Estimates for ideal, clean interfaces

WSi2(001) deposited on TaB2(10-11) was studied in ML-estimated r2SCAN+rVV10, where its work per unit area to separate the interface into two free surfaces equals 2.71 J/m².

I4/mcm W2B(211) on Fm-3m TiN(100) was studied in ML-estimated r2SCAN+rVV10, where its work per unit area to separate the interface into two free surfaces equals 2.65 J/m².

Within ML-estimated r2SCAN+rVV10, Al(111) deposited on Er(0001) is found to have a work per unit area to separate the interface into two free surfaces of 2.71 J/m².

PtGe(101) deposited on Au(110) was studied in ML-estimated r2SCAN+rVV10, where its work per unit area to separate the interface into two free surfaces equals 2.25 J/m².

the RuO2(101)–Cu3Au(111) interface was studied in ML-estimated r2SCAN+rVV10 (remark: this method has passed no lab check, and failed one on pairs that react), where its reversible work per unit area to separate the interface into two free surfaces equals 1.88 J/m².

ZrGe2(021) deposited on Na(110) was studied in ML-estimated r2SCAN+rVV10, where its work per unit area to separate the interface into two free surfaces equals 1.2 J/m².

Pd4S(001) deposited on AlInP2(001) [zincblende (100)] was studied in ML-estimated r2SCAN+rVV10 (remark: this method failed a lab check: work of separation), where its work per unit area to separate the interface into two free surfaces equals 2.71 J/m².

Pnma NiSi(111) on P42/mnm MnF2(101) was studied in ML-estimated r2SCAN+rVV10 (remark: this method failed a lab check: work of separation), where its work per unit area to separate the interface into two free surfaces equals 0.9 J/m².

Within ML-estimated r2SCAN+rVV10, Fm-3m LaSe(100) on Pnnm CaBr2(100) (remark: this method failed a lab check: work of separation) is found to have a work per unit area to separate the interface into two free surfaces of 0.43 J/m².

CuAl2(110) deposited on Si2N2O(010) was studied in ML-estimated r2SCAN+rVV10 (remark: this method failed a lab check: work of separation), where its work per unit area to separate the interface into two free surfaces equals 2.43 J/m².

Within ML-estimated r2SCAN+rVV10, ZrC(100) deposited on ZnGeN2(100) (remark: this method failed a lab check: work of separation) is found to have a work per unit area to separate the interface into two free surfaces of 2.06 J/m².

Pt(110) deposited on Bi2O2Se(112) was studied in ML-estimated r2SCAN+rVV10 (remark: this method failed a lab check: work of separation), where its work per unit area to separate the interface into two free surfaces equals 1.86 J/m².